These calculated values have been blurred a little, so none is exact

formula & space group & system & functional & remark & result \\
\hline
Sc2O3 & Ia-3 & Mg migration by the interstitial mechanism, bixbyite, charge +2 & approximate HSE06 & 1 of the search's elastic bands or relaxations gave no result, which could hide a lower path & migration barrier in all three dimensions 1.47 eV \\
rutile SnO$_{2}$ & - & diffusion of tin-site silicon via tin vacancies, q=-4 & approximate r²SCAN & - & migration energy along [0 0 1] 2.45 eV \\
zircon-type ZrSiO$_{4}$ & - & Mg$_\text{i}$ migration, q=+2 & approximate HSE06 & - & migration energy along [0 0 1] 0.08 eV \\
zircon-type HfSiO$_{4}$ & - & Ta$_\text{i}$ migration, q=+2, unpaired electrons: 1 & approximate r²SCAN & - & migration energy along [0 0 1] 0.84 eV \\
wurtzite BeO & - & Co$_\text{i}$ migration, q=0, unpaired electrons: 1 & approximate r²SCAN & - & E$_{mig}$ within the (0 0 1) plane 0.19 eV \\
bixbyite In$_{2}$O$_{3}$ & - & Ge$_\text{i}$ migration, q=+4 & approximate r²SCAN & r2SCAN's barrier changed by -0.67 eV from the smaller supercell to the larger, so it may not be converged in the cell's size & migration barrier in all three dimensions 1.14 eV \\
polar orthorhombic HfO$_{2}$ & - & diffusion of hafnium-site tantalum via hafnium vacancies, q=-3 & approximate HSE06 & - & migration energy along [0 0 1] 2.82 eV \\
MgO & Fm-3m & Pd migration by the interstitial mechanism, rock-salt, charge 0 & approximate r²SCAN & - & migration barrier in all three dimensions 0.33 eV \\
zinc-blende ZnSe & - & C$_\text{i}$ migration, q=0, unpaired electrons: 2 & approximate HSE06 & If the spin changes on the way, to 0 unpaired electrons, the barrier in r2SCAN could be as low as 0.99 eV; If the spin changes on the way, to 0 unpaired electrons, the barrier in HSE06 could be as low as 0.88 eV; In r2SCAN, in the smaller cell, this record's own spin lies at only 0.86 eV at the highest saddle of the path with 0 unpaired electrons & migration barrier in all three dimensions 1.52 eV \\
β-Si$_{3}$N$_{4}$ & - & Be$_\text{i}$ migration, q=+2 & approximate r²SCAN & - & migration energy along [0 0 1] 0.37 eV \\
zinc-blende ZnTe & - & B$_\text{i}$ migration, q=+1 & approximate r²SCAN & - & migration barrier in all three dimensions 0.49 eV \\
ZnS & F-43m & H migration by the interstitial mechanism, zinc-blende, charge +1 & approximate r²SCAN & - & migration barrier in all three dimensions 0.83 eV \\
wurtzite AlN & - & Co$_\text{i}$ migration, q=+1, unpaired electrons: 2 & approximate r²SCAN & - & E$_{mig}$ within the (0 0 1) plane 1.58 eV \\
ZrO2 & P21/c & In migration by the interstitial mechanism, monoclinic, charge +1 & approximate r²SCAN & - & E$_{mig}$ within the (1 0 0) plane 1.83 eV \\
zinc-blende BAs & - & K$_\text{i}$ migration, q=+1 & approximate r²SCAN & - & migration barrier in all three dimensions 0.95 eV \\
diamond-cubic C & - & diffusion of carbon-site boron via carbon vacancies, q=-1, unpaired electrons: 2 & approximate r²SCAN & - & migration barrier in all three dimensions 3.7 eV \\